# Neural-network predictions for known or invented materials (not first-principles results)

yttrium phosphide (100) on hafnium diselenide (0001) was studied in ML-r2SCAN+rVV10 (remark: this method failed a lab check), where its W_sep equals 0.5 J m-2.
Within ML-r2SCAN+rVV10, Pmmn CuTe(001) on Fm-3m NaH(100) (remark: this method failed a lab check) is found to have a W_sep of 0.2 J m-2.
Within ML-r2SCAN+rVV10, Fd-3m Si(110) on Fm-3m Ba2MgWO6(110) (remark: this method failed a lab check) is found to have a W_sep of 1.5 J m-2.
CoPt(101) on tetragonal barium titanate (110) was studied in ML-r2SCAN+rVV10 (remark: this method failed a lab check), where its W_sep equals 1.4 J m-2.
hexagonal zinc sulfide (10-10) [4H polytype] on ZnCr(100) [Pbca], lattice match 3 was studied in ML-r2SCAN+rVV10 (remark: this method failed a lab check), where its W_sep equals 1.3 J m-2.
Within ML-r2SCAN+rVV10, cesium bromide (110) on tantalum diboride (10-11), lattice match 3 (remark: this method failed a lab check) is found to have a W_sep of 0.4 J m-2.
Within ML-r2SCAN+rVV10, hafnium digermanide (010) on strontium pyroniobate (010) (remark: this method failed a lab check) is found to have a W_sep of 1.5 J m-2.
Ni3Ge(110) on Ta2Se3(10-1) was studied in ML-r2SCAN+rVV10 (remark: this method failed a lab check), where its W_sep equals 1.8 J m-2.
Ca3PN(110) on AlInP2(100) [zincblende (110)], lattice match 2 was studied in ML-r2SCAN+rVV10 (remark: this method failed a lab check), where its W_sep equals 1.2 J m-2.
KLaO2(10-14) on thallium fluoride (001), lattice match 2 was studied in ML-r2SCAN+rVV10 (remark: this method failed a lab check), where its W_sep equals 0.6 J m-2.
Pt6Si5(001) on RbLuO2(10-14) was studied in ML-r2SCAN+rVV10 (remark: this method failed a lab check), where its W_sep equals 1.5 J m-2.
Within ML-r2SCAN+rVV10, potassium peroxide (010) on tin monosulfide (100) (remark: this method failed a lab check) is found to have a W_sep of 0.4 J m-2.
R-3m PdCoO2(0001) on P63/mmc Tb(0001) was studied in ML-r2SCAN+rVV10 (remark: this method failed a lab check), where its W_sep equals 5.9 J m-2.
MgO2H2(0001) on copper(100), lattice match 2 was studied in ML-r2SCAN+rVV10 (remark: this method failed a lab check), where its W_sep equals 0.4 J m-2.
RbDyO2(10-14) on BaMg2P2(0001) was studied in ML-r2SCAN+rVV10 (remark: this method failed a lab check), where its W_sep equals 1.0 J m-2.
PrMg2(100) on Y3TaO7(110) was studied in ML-r2SCAN+rVV10 (remark: this method failed a lab check), where its W_sep equals 1.5 J m-2.
magnesium germanium phosphide (001) on Ti3AlC(100) was studied in ML-r2SCAN+rVV10 (remark: this method failed a lab check), where its W_sep equals 2.8 J m-2.
Within ML-r2SCAN+rVV10, I-42m Cu2CdGeTe4(110) on P-62m CaP(10-10) (remark: this method failed a lab check) is found to have a W_sep of 1.2 J m-2.
silicon carbide (110) [F-43m] on platinum(II) sulfide (112), lattice match 2 was studied in ML-r2SCAN+rVV10 (remark: this method failed a lab check), where its W_sep equals 2.1 J m-2.
scandium diboride (10-11) on AlGaAs2(100) [zincblende (110)] was studied in ML-r2SCAN+rVV10 (remark: this method failed a lab check), where its W_sep equals 1.7 J m-2.
Fm-3m YSb(100) on Pm-3m SrTiO3(110) was studied in ML-r2SCAN+rVV10 (remark: this method failed a lab check), where its W_sep equals 1.0 J m-2.
Within ML-r2SCAN+rVV10, antimony(0001) on calcium carbonate (21-34) (remark: this method failed a lab check) is found to have a W_sep of 0.2 J m-2.
Pnma GeSe(001) on P3121 Te(10-10) was studied in ML-r2SCAN+rVV10 (remark: this method failed a lab check), where its W_sep equals 0.3 J m-2.
Within ML-r2SCAN+rVV10, Ca4Bi2O(001) on CaSnF6(01-12) (remark: this method failed a lab check) is found to have a W_sep of 0.9 J m-2.
body-centered cubic tungsten(110) on CaGa4O7(20-1) was studied in ML-r2SCAN+rVV10 (remark: this method failed a lab check), where its W_sep equals 2.1 J m-2.
Within ML-r2SCAN+rVV10, zirconium disilicide (001) on sodium magnesium fluoride (010) (remark: this method failed a lab check) is found to have a W_sep of 0.6 J m-2.
Within ML-r2SCAN+rVV10, Pm-3m SrTl(110) on P63/mmc MoTe2(0001) (remark: this method failed a lab check) is found to have a W_sep of 0.7 J m-2.
Within ML-r2SCAN+rVV10, I-42m Zr3GeO8(001) on Fm-3m CaF2(111) (remark: this method failed a lab check) is found to have a W_sep of 1.2 J m-2.
K3OI(100) on indium borate (10-11) was studied in ML-r2SCAN+rVV10 (remark: this method failed a lab check), where its W_sep equals 1.7 J m-2.
tungsten carbide (10-11) on trigonal germanium dioxide (10-11) was studied in ML-r2SCAN+rVV10 (remark: this method failed a lab check), where its W_sep equals 3.0 J m-2.
titanium(10-11) on zinc chromite (100) was studied in ML-r2SCAN+rVV10 (remark: this method failed a lab check), where its W_sep equals 4.9 J m-2.
Within ML-r2SCAN+rVV10, aluminum phosphate (10-10) on copper germanide (001) (remark: this method failed a lab check) is found to have a W_sep of 0.6 J m-2.